# Properties predicted by machine learning for materials that may not exist (not first-principles results)

MgPt₅Si [P4/mmm] / ML-DFT (r2SCAN) / bulk modulus 213 GPa
W(110) on BaO(110) (rock salt structure) / ML-r2SCAN+rVV10 with HSE06 band edges / electron barrier 0.0 eV
La3YGa2 [Fd-3m] / ML-DFT (r2SCAN) / estimated band gap 0.0 eV
Cs₂NpTe₃ [Cmcm] / ML-r2SCAN+rVV10 / formation energy -1.3 eV per atom
PPd₆Sb₂ [P6̄2m] / ML-DFT (r2SCAN) / estimated band gap 0.0 eV
AuBa in contact with a-HfO₂, with 2 interfacial O atoms per nm² / ML-DFT (r2SCAN) (remark: a learned potential made the glass; this method failed a lab check) / effective work function 3.5 eV
CuPt₆Sn [Fm3̄m] / ML-DFT (r2SCAN) / shear modulus 67 GPa
Al₅As₂Sb₃ [C2/c] / ML-r2SCAN+rVV10 / formation energy -0.3 eV per atom
CsRh₄₈Te₈ [Pmm2], (110) surface / ML-r2SCAN+rVV10 / work function 4.2 eV
Ag₃Br₆Y [P2₁/c], (101̄) surface, from the bulk band edges / ML-hybrid DFT (HSE06) / ionization potential 7.2 eV
C₂Ho₂SSeY₂ [P2₁/m] / ML-hybrid DFT (HSE06) (remark: 4f levels left out) / estimated band gap 0.1 eV
CdCr2SnSe6 [P-4m2] / ML-r2SCAN+rVV10 / estimated band gap 0.3 eV
InLi₃O₁₄Ti₄Y₂ [P1], 300 K / ML-DFT (r2SCAN) / isotopically pure lattice thermal conductivity 3.1 W/(m K)
hexagonal Cr₂AlC(0001)/tetragonal HfO₂(100), lattice match 4 / ML-r2SCAN+rVV10 with HSE06 band edges (remark: this method failed a lab check) / electron barrier 1.8 eV
AlNb₂O₄ [Pbcm], single Nb ↔ Al site swap, charge: 0 / ML-DFT (r2SCAN) / energy to exchange two nearby atoms 3.2 eV
BrCsMgTe [P4̄2m] / ML-HSE06+D3 / formation energy -1.5 eV per atom
Al0.8125Ga0.1875As0.0625Sb0.9375/GaSb on GaSb(110) / ML-HSE06+SOC (remark: this method failed a lab check) / hole barrier from the first layer into the second -0.4 eV
Co₆Mg₅Mn [Cmmm], single Mg ↔ Mn site swap, charge: 0 / ML-DFT (r2SCAN) / energy to exchange two nearby atoms -0.1 eV
amorphous Sn36Zn31Zr24Ga9 oxide / ML-r2SCAN+rVV10 (remark: a learned potential made the glass) / Young's modulus 120 GPa
Al₂Ge₁₀N₃₂Si₇Zn₁₄ [P1], 300 K / ML-DFT (r2SCAN) / isotopically pure lattice thermal conductivity 35 W/(m K)
Ag3Ga [P63/mmc], (0001) surface / ML-r2SCAN+rVV10 / work function 4.6 eV
HfNi₁₂Si₂SrU [Pmmm] / ML-DFT (r2SCAN) / estimated band gap 0.0 eV
non-crystalline AlTiPbOx (Al:Ti:Pb = 61:32:7) / ML-r2SCAN with HSE06's shift (remark: a learned potential made the glass; this method failed a lab check) / estimated Tauc gap 4.2 eV
SrYNiO4 [I4mm], (114) surface / ML-RPBE / adsorption energy of O by RPBE 1.9 eV
O₈P₂PtSr [C2/c] / ML-r2SCAN, without spin-orbit coupling, over all directions / mean electron effective mass 2.5 electron masses
Se₂SrTeZn₂ [Cmc2₁], (110) surface / an ML model of the study of adsorption in HSE06 (starting from r2SCAN+rVV10's structures) / adsorption energy of CO by HSE06 -0.3 eV
F₆RaRu [P1̄], (101̄) surface / ML-DFT (r2SCAN) / surface energy 0.3 J/m²
AlGeTe3 [R-3] / ML-r2SCAN+D4 / static dielectric constant 15
RaY2F8 [C2/m] / ML-DFT (r2SCAN) / mean lattice thermal conductivity with one isotope of each element at 300 K by the Boltzmann equation in r2SCAN 2.7 W/(m K)
CuNa₂O₆Sb [Cc] / ML-r2SCAN+U / hole mass 9 m_e
K2NiF4-type AgCs₂F₄ [I4/mmm] / ML-DFT (r2SCAN) / plasma frequency 1.8 eV
Bi₄Sb₂Se₃Te₇V [P3̄m1], 300 K / ML-r2SCAN+rVV10 / isotopically pure lattice thermal conductivity 1.6 W/(m K)